Approximate values: calculated results with some random noise added.

Using approximate r²SCAN, we find that the bulk-to-interface segregation energy ΔE_seg (Si0.5Ge0.5 bulk reference) for Al_Ge or Al_Si at the Si0.5Ge0.5/Ge(001) heterointerface (0.78×10¹⁴ per cm²) (remark: the alloy is an ordered stand-in) is -0.16 eV.
Evaluating the p-type Schottky barrier height for Ag on a BP(110) substrate (remark: this method failed a lab check: a barrier's change between two contacts on one III–V crystal; this method failed a lab check: a barrier's change between two nitrides or other such compounds on Si or Ge) with approximate r2SCAN with HSE06 band edges gives about 0.82 eV.
The approximate HSE06 energy barrier for migration within the (0 0 1) plane for Cl migration by the vacancy mechanism in BeO (P63mc, wurtzite, on O's site, paired with a vacancy of O, charge +3) (remark: The guest and the vacancy have formal charges of one sign, so they may repel, and be kept together only by the definition) is 2.4 eV.
The pair binding energy (energy released on pairing) for neutral pair from neutral constituents for a Zn–Ti defect pair (ZnAl–TiAl) in corundum (alumina), according to approximate HSE06, is 3.57 eV.
Density functional theory with approximate LDA (Quantum ESPRESSO, on a learned potential's structure, mesh ang: 32) puts the GB segregation energy E_seg per defect for the Ru(10-11) GB with C_i at site 2 at -0.62 eV.
In the approximate r²SCAN description of I in Ag at 850 K, the E_seg,min is -1.2 eV.
Applied to rhombohedral GeTe(11-20) on top of InP(100), approximate r2SCAN+rVV10 with HSE06 band edges gives the conduction band lineup (film measured from the substrate) as about 0.53 eV.
We report the approximate r²SCAN pair binding energy (energy released on pairing) for V(Ca) (q = -2) + H(i) (q = +1) -> (V(Ca)–H(i)) (q = -1) for a H–vacancy defect pair (H(i)–V(Ca)) in fluorite calcium fluoride as about 2.25 eV.
In the case of substitutional Sn on Ge or Si sites at the Ge/Si(110) interface (1.59×10¹⁴ per cm²), the substitutional impurity energy in the fifth atomic plane of silicon, referenced to the principal interfacial site from approximate r²SCAN is about 0.0 eV.
Within the approximate r2SCAN+rVV10 approximation, the interface separation energy for R-3 CaSnO3(01-12) on P63/m Ba4Ta2O9(0001) takes the value about 0.42 J m-2.
The E_seg,min obtained with approximate r²SCAN for the Ti host with F solute at T = 900 K is -0.21 eV.
For a bilayer with HfS2 on top of Cu2WS4 (remark: this method failed a lab check: barrier for holes), approximate r2SCAN+rVV10 with HSE06 band edges gives the valence band lineup (bottom layer measured from the top layer) as about 0.87 eV.
When substitutional S on the Ge site at the GaAs/Ge(110) interface (1.46×10¹⁴ per cm²) (remark: another sort of site lies lower) is treated with approximate HSE06, the energy on the substitutional site in the interior of Ge relative to the main interface site is about 0.57 eV.
In approximate HSE06, the energy barrier for three-dimensional migration associated with Cl(i) migration in bixbyite scandium oxide (singly negative) (remark: In r2SCAN a form with the displaced host atom further from the guest, or the host further rearranged, lies up to 0.6 eV below the lowest compact form) is 2.04 eV.
The approximate r²SCAN activation energy for diffusion for vacancy-assisted diffusion of substitutional vanadium on Mo sites in bcc molybdenum is 4.81 eV.
The approximate HSE06 number for the pair binding energy (energy released on pairing) for neutral pair from neutral constituents of a H–B defect pair (H(i)–B(Si)) in low quartz (silica) is about 6.2 eV.
In the approximate r²SCAN description of In0.25Ga0.75As on (001) GaAs with P substitution for As at the interface (0.78×10¹⁴ per cm²), the bulk-to-interface segregation energy ΔE_seg (In0.25Ga0.75As bulk reference) is about -0.09 eV.
